Estimated by a model fitted to DFT

3C-carborundum, copper diffusing interstitially, doubly positive by estimated r2SCAN => migration barrier 1.98 eV